About these data: all values are estimated by a machine-learned model of the named method and are neither calculated nor measured. Some random noise has been added.

The dopant segregation energy (best interface site relative to the semiconductor interior, negative if the interface is preferred) that ML-estimated r2SCAN assigns to interstitial Al located at the Si(110)/HfMo2 (relaxed from COD 1522747) boundary (remark: an idealized interface) is -3.1 eV.
The ML-estimated r2SCAN relaxed separation work for the Pd(111)/ZnO(11-20) (wurtzite structure) boundary decorated with 2.3e14 O atoms per square centimetre (remark: not checked against measurements) is 0.8 J/m².
If ML-estimated r2SCAN+rVV10 is used for an interface holding 5.6e14 F atoms per square centimetre between CuPd(110) and HfO2(101) (tetragonal zirconia structure) (remark: this method failed a lab check: a work of adhesion's change between two substrates), the resulting film-substrate work of separation (including relaxation, with the impurity remaining on the surface where it is more stable) is 1.4 J/m².
As for Si substituting for O as a nearest neighbour of a single Li interstitial in fluorite CeO2, the pair binding energy (neutral charge states, negative if unbound) with ML-estimated HSE06 comes out at 1.79 eV.
The entry for the interface between CuAu(101) and ZrO2(001) (tetragonal zirconia structure) containing 6.2 S atoms per square nanometre (remark: not checked against measurements) records the ML-estimated r2SCAN work of adhesion (energy per area to part the interface into relaxed surfaces, leaving the impurity where the energy is lower) as 0.1 J/m².
For the interface between Pd(111) and rutile-type RuO2(100) containing Cl impurities at 4.3e14 cm⁻² (remark: this method has passed no lab check, and failed one on pairs that react), the relaxed adhesion energy (work per area to split the interface, minimized over which surface keeps the impurity) expected from ML-estimated r2SCAN+rVV10 is 1.00 J/m2.
The ML-estimated HSE06 data give the interstitial detachment energy (cost of moving the added interstitial far from the cluster, all species neutral) for an extra Pt atom between lattice sites trapped by a vacancy whose nearest neighbours include one Ga in Si as about 4.8 eV.
Evaluating the pair binding energy (energy of the isolated neutral defects minus that of the neutral pair) for Bi at a site normally held by Zr with the Hf_Zr substitutional defect as its nearest neighbour in zircon, ZrSiO4 with ML-estimated HSE06 gives 0.7 eV.
ML-estimated HSE06 | a pair of adjacent defects in zinc-blende CdTe comprising the Ru_Cd substitutional defect and F at a site normally held by Te | pair binding energy (neutral charge states, negative if unbound) | 0.1 eV
For the work of separation (relaxed separated slabs minus the joined interface, per unit area, with the impurity on its preferred side) for the Au(001)/Hf-ended orthorhombic perovskite-type SrHfO3(101) boundary decorated with 4.5 atoms of Mg per square nanometre (remark: not checked against measurements), the ML-estimated r2SCAN value is 1.6 J/m2.
